{"compound": "YbNi₃", "space_group": "Pm3̄m, No. 221", "method": "ML-r2SCAN", "plasma frequency [eV]": 3.50}
{"compound": "BaHfBi2", "space_group": "Cmmm", "method": "ML-r2SCAN+rVV10", "plasma frequency [eV]": 2.65}
{"compound": "Sr3Ga2Ge3", "space_group": "Cmcm", "method": "ML-r2SCAN", "plasma frequency [eV]": 2.02}
{"compound": "Ti2GaB", "space_group": "R3m", "method": "ML-r2SCAN", "plasma frequency [eV]": 4.16}
{"compound": "La₈PtGa₂", "space_group": "C2/m, No. 12", "method": "ML-r2SCAN", "plasma frequency [eV]": 2.23}
{"compound": "Ti₂Pd₉Ba", "space_group": "P4/mmm, No. 123", "method": "ML-r2SCAN", "plasma frequency [eV]": 2.93}
{"compound": "LiYSi", "space_group": "P6̄2m, No. 189", "method": "ML-r2SCAN", "plasma frequency [eV]": 0.66}
{"compound": "Nb₃Cu₂Si₄", "space_group": "C2/m, No. 12", "method": "ML-r2SCAN", "plasma frequency [eV]": 3.12}
{"compound": "Sb₄AuIn", "space_group": "Cmmm, No. 65", "method": "ML-r2SCAN", "plasma frequency [eV]": 6.80}
{"compound": "Ba₆Zn₃Si₂Ni₉B₃", "space_group": "C2/c, No. 15", "method": "ML-r2SCAN", "plasma frequency [eV]": 2.10}
{"compound": "Zr₂Si₃Sb", "space_group": "Cmcm, No. 63", "method": "ML-r2SCAN", "plasma energy in r2SCAN [eV]": 3.59}
{"compound": "AlCr2Ni2S5", "space_group": "Fd-3m", "method": "ML-r2SCAN", "plasma frequency [eV]": 1.40}
{"compound": "LaCa₂Si", "space_group": "Cmcm, No. 63", "method": "ML-r2SCAN", "plasma frequency [eV]": 1.47}
{"compound": "SrCu₄As₃", "space_group": "P4/mmm, No. 123", "method": "ML-r2SCAN", "plasma frequency [eV]": 4.04}
{"compound": "SrNi₂GeSb", "space_group": "P4/nmm, No. 129", "method": "ML-r2SCAN", "plasma frequency [eV]": 4.47}
{"compound": "Y₃Pt₂Zn₃", "space_group": "P6̄2m, No. 189", "method": "ML-r2SCAN", "plasma frequency [eV]": 4.05}
{"compound": "YScNi₃", "space_group": "P1̄, No. 2", "method": "ML-r2SCAN", "plasma frequency [eV]": 2.59}
{"compound": "TiCo₃Ir₂Al₂", "space_group": "P4̄m2, No. 115", "method": "ML-r2SCAN", "plasma frequency [eV]": 3.35}
{"compound": "Ba₂AuIn₂", "space_group": "C2/m, No. 12", "method": "ML-r2SCAN", "plasma frequency [eV]": 2.48}
{"compound": "La₂Mg₃Al₄Ge", "space_group": "P2₁2₁2₁, No. 19", "method": "ML-r2SCAN", "plasma frequency [eV]": 2.50}
{"compound": "Ca₃Al₇Ga₈", "space_group": "R3̄m, No. 166", "method": "ML-r2SCAN", "plasma frequency [eV]": 4.84}
{"compound": "CuPt₄Se₈", "space_group": "F4̄3m, No. 216", "method": "ML-r2SCAN", "plasma frequency [eV]": 2.14}
{"compound": "GeFe₂AsN", "space_group": "Cmcm, No. 63", "method": "ML-r2SCAN", "plasma frequency [eV]": 1.67}
{"compound": "Os₃Pt₁₂Al", "space_group": "P4/mmm, No. 123", "method": "ML-r2SCAN", "plasma frequency [eV]": 3.56}
{"compound": "Y₄B₂Mg₃", "space_group": "P2/m, No. 10", "method": "ML-r2SCAN", "plasma frequency [eV]": 2.48}
{"compound": "Zr₄GeC₂", "space_group": "Cmcm, No. 63", "method": "ML-r2SCAN", "plasma frequency [eV]": 3.25}
{"compound": "Ca₃LaAg₂", "space_group": "Pmc2₁, No. 26", "method": "ML-r2SCAN", "plasma frequency [eV]": 2.07}
{"compound": "PdCu₄Zn", "space_group": "F4̄3m, No. 216", "method": "ML-r2SCAN", "plasma frequency [eV]": 6.47}
{"compound": "MnPd6As", "space_group": "Pmm2", "method": "ML-r2SCAN", "plasma frequency [eV]": 3.53}
{"compound": "Ni₃IrSe₈", "space_group": "C2/m, No. 12", "method": "ML-r2SCAN+rVV10", "plasma frequency [eV]": 3.15}
{"compound": "CoPt9Cu2", "space_group": "P4/mmm", "method": "ML-r2SCAN", "plasma frequency [eV]": 5.10}
{"compound": "La₂Pt₂Au", "space_group": "P4/mbm, No. 127", "method": "ML-r2SCAN", "plasma frequency [eV]": 3.93}